Machine-learning estimates, not calculations

| formula | symmetry | case | functional | result |
|---|---|---|---|---|
| cubic boron nitride | F4̄3m, no. 216 | vacancy on the B sublattice neighboring the Co interstitial | surrogate HSE06 | binding energy Eb for Fermi level at the valence band maximum (positive = bound) 2.84 eV |
| monoclinic hafnium oxide | P2₁/c, no. 14 | Cu interstitial neighboring the Li interstitial | estimated HSE06 | binding energy Eb for Fermi level at the conduction band minimum (positive = bound) 0.32 eV |
| rhombohedral LaAlO3 | R-3c | In on La's site next to a vacancy of O | surrogate HSE06 | binding energy Eb for (In_La-V_O)• from In_La× + V_O• (positive = bound) 0.27 eV |
| α-Al2O3 | R-3c | Sb on Al's site next to interstitial Cu | estimated HSE06 | binding energy Eb for (Sb_Al-Cuᵢ)′ from Sb_Al′′ + Cuᵢ• (positive = bound) 1.96 eV |